Approximate values: calculated results with some random noise added.

For a system consisting of N migration by the interstitial mechanism in CdTe (F-43m, zinc-blende, charge 0, unpaired electrons: 1) (remark: The search reached its limit of time before it had tried every likely hop, so a lower path is likelier than usual), the approximate DFT-HSE06 ΔEm for 3D migration is 1.39 eV.
Approximate DFT-HSE06 Em along [0 0 1] for Ti migration by the interstitial mechanism in Si3N4 (P63/m, β-phase, charge +2, unpaired electrons: 2): about 0.9 eV.
Applied to vacancy-mediated Cl diffusion on the S sublattice in ZnS (zinc(II) sulfide) (F-43m, zinc-blende, triply positive) (remark: The guest and the vacancy have formal charges of one sign, so they may repel, and be kept together only by the definition), approximate DFT-r2SCAN gives the ΔEm for 3D migration as about 1.36 eV.
For Na migration by the interstitial mechanism in Cu2O (Pn-3m, cuprite, charge +1), the approximate DFT-r2SCAN ΔEm for 3D migration is about 0.1 eV.
If approximate DFT-r2SCAN is used for S_i diffusion in HfO2 (hafnium dioxide) (P21/c, monoclinic, doubly positive), the resulting Em in the (1 0 0) plane is 2.97 eV.
As for Co migration by the interstitial mechanism in BN (F-43m, zinc-blende, charge +1, unpaired electrons: 2), the ΔEm for 3D migration with approximate DFT-HSE06 comes out at about 1.7 eV.
For Ni migration by the interstitial mechanism in Si (Fd-3m, diamond-cubic, charge 0), we find the approximate DFT-r2SCAN ΔEm for 3D migration to be 0.05 eV.
The approximate DFT-HSE06 functional places the ΔEm for 3D migration for Ag migration by the interstitial mechanism in ZrO2 (P21/c, monoclinic, charge +2, unpaired electrons: 1) at about 2.62 eV.
Estimated Em in the (0 0 1) plane for Ca_i diffusion in GaN (gallium mononitride) (doubly positive) (approximate DFT-HSE06): about 1.38 eV.
We report the approximate DFT-r2SCAN Em along [1 -1 0] for vacancy-mediated In diffusion on the Ge sublattice in GeO2 (germanium oxide) (P42/mnm, rutile, net charge -5) (remark: The guest and the vacancy have formal charges of one sign, so they may repel, and be kept together only by the definition) as about 3.1 eV.
Going by approximate DFT-HSE06, the Em along [1 1 -1] for vacancy-mediated Y diffusion on the Sc sublattice in Sc2O3 (scandium(III) oxide) (Ia-3, bixbyite, triply negative) should be 2.49 eV.
Within approximate DFT-HSE06, the ΔEm for 3D migration for Mn migration by the interstitial mechanism in SiGe (F-43m, ordered zinc-blende, charge +1, unpaired electrons: 4) comes to 0.58 eV.
For the ΔEm for 3D migration for Hf_i diffusion in Si (elemental silicon) (singly positive, unpaired electrons: 3) (remark: If the spin changes on the way, to 1 unpaired electrons, the barrier in r2SCAN could be as low as 2.18 eV; If the spin changes on the way, to 1 unpaired electrons, the barrier in HSE06 could be as low as 2.21 eV), the approximate DFT-HSE06 value is about 2.76 eV.
